Neural-network predictions.

* Ag2CoTi2S6 (P-1): ML-r2SCAN+rVV10 c_v at 298 K 0.44 kJ/(kg K)
* Sr3AcRu2O8 (R-3): ML-r2SCAN+U c_v at 298 K 0.36 kJ/(kg K)
* Ta9Zn3Fe3C4 (P4/mmm): ML-r2SCAN c_v at 298 K 0.20 kJ/(kg K)
* Mn3(CO3)2 (Pbca): ML-r2SCAN+rVV10 c_v at 298 K 0.65 kJ/(kg K)
* Sr2GaSbO6 (R3): ML-r2SCAN c_v at 298 K 0.43 kJ/(kg K)
* CaGa2SnN4 (I-42m): ML-r2SCAN c_v at 298 K 0.43 kJ/(kg K)
* MgTiMo2Sb2 (I-42d): ML-r2SCAN c_v at 298 K 0.27 kJ/(kg K)
* Na8Ge3PtO12 (P1): ML-r2SCAN c_v at 298 K 0.60 kJ/(kg K)
* Ca2Cd3O8 (P1): ML-r2SCAN+U c_v at 298 K 0.50 kJ/(kg K)
* Cs2NiTe2S (P-1): ML-r2SCAN+rVV10 c_v at 298 K 0.23 kJ/(kg K)
* Hg4MoW3O16 (Pmn21): ML-r2SCAN c_v at 298 K 0.27 kJ/(kg K)
* Ca2CuSi2O7 (P42/nmc): ML-r2SCAN c_v at 298 K 0.67 kJ/(kg K)